| Crystal | Space group | Case | Method | Electron affinity (EA) [eV] |
|---|---|---|---|---|
| Sc4CaSi3O13 (11-20) | P6_3, #173 | from the bulk band edges | ML-HSE06 hybrid DFT | 2.12 |
| PbBiS2F | P4/nmm | (001) surface, from the bulk band edges | ML-HSE06 hybrid DFT | 4.08 |
| C7H6NiF3N4O3S | P21 | (100) surface, from the bulk band edges | ML-r²SCAN+rVV10 | 3.75 |
| Co2Ge2O7 (100) | P2_1/c, #14 | from the bulk band edges | ML-r2SCAN meta-GGA | 6.37 |
| Y2La2C3 (100) | I-43d, #220 | from the bulk band edges | ML-r2SCAN meta-GGA | 2.16 |
| BaZnB2O5 | P21/c | (001) surface, from the bulk band edges | ML-r²SCAN+U | 1.59 |
| BeMgSeS (10-14) | R3m, #160 | from the bulk band edges | ML-HSE06 hybrid DFT | 2.64 |
| Cs2Ta6VCl18 | R-3 | (11-20) surface, from the bulk band edges | ML-r²SCAN+U | 3.48 |
| VSrSbO6 (0001) | P-31c, #163 | from the bulk band edges | ML-HSE06 hybrid DFT | 2.35 |
| Ca3LiSbO6 (01-12) | R-3c, #167 | from the bulk band edges | ML-r2SCAN meta-GGA | 0.49 |
| Hf3Ti7Zn7N18 | Cc | (33-1) surface, from the bulk band edges | ML-HSE06 hybrid DFT | 2.62 |
| FeSr2SbO6 (010) | P-1, #2 | from the bulk band edges | ML-HSE06 hybrid DFT | 2.82 |
| magnesium selenide (MgSe) | P6_3/mmc, #194 | (10-11) facet, from the bulk band edges | ML-r²SCAN+rVV10 | 3.02 |
| Ca3WO6 | R-3 | (21-34) surface, from the bulk band edges | ML-HSE06 hybrid DFT | 1.37 |
| Ag3NbSe2S2 | Cmm2 | (110) surface, from the bulk band edges | ML-HSE06 hybrid DFT | 2.68 |
| BaSr(CO3)2 | P21/m | (100) surface, from the bulk band edges | ML-r2SCAN meta-GGA | 0.70 |
| Zn3Cs2S4 (130) | Ibam, #72 | from the bulk band edges | ML-HSE06 hybrid DFT | 1.67 |
| SrSb2O6 | P-31m | (10-11) surface, from the bulk band edges | ML-HSE06 hybrid DFT | 3.87 |
| Nb3La11O24 (001) | P1, #1 | from the bulk band edges | ML-r2SCAN meta-GGA | 1.32 |
| GaZn3GdSrO7 (10-10) | P6_3mc, #186 | from the bulk band edges | ML-HSE06 hybrid DFT | 2.62 |
| BaY2O4 | Pnma | (010) surface, from the bulk band edges | ML-HSE06 hybrid DFT | 0.39 |
| Ti2NiO5 (20-1) | C2/c, #15 | from the bulk band edges | ML-r²SCAN+U | 4.28 |
| Mg2MoO4(SeO3) | P21 | (001) surface, from the bulk band edges | ML-r2SCAN meta-GGA | 3.51 |
| V4CaS9 (001) | P4/n, #85 | from the bulk band edges | ML-HSE06 hybrid DFT | 3.25 |
| K2Rb4Zr2PtF18 | I4/mcm | (211) surface, from the bulk band edges | ML-HSE06 hybrid DFT | 3.07 |
| BaSb8As7S21 (201) | C2/m, #12 | from the bulk band edges | ML-HSE06 hybrid DFT | 4.05 |
| In2Rb3Br9 (10-11) | P6_3/mmc, #194 | from the bulk band edges | ML-HSE06 hybrid DFT | 3.79 |
| Co8SrBa7Ge16O48 (11-2) | C2/c, #15 | from the bulk band edges | ML-r²SCAN+U | 2.99 |
| ordered GeS0.25Se0.75 (11-20) | R3m, #160 | from the bulk band edges | ML-r²SCAN+rVV10 | 4.15 |
| YZnPO | Fddd | (103) surface, from the bulk band edges | ML-HSE06 hybrid DFT | 2.71 |
| MgNiC4N4 (102) | P4_2/mcm, #132 | from the bulk band edges | ML-HSE06 hybrid DFT | 3.01 |
| Si16H12N2S5Pb (100) | C2/c, #15 | from the bulk band edges | ML-HSE06 hybrid DFT | 3.13 |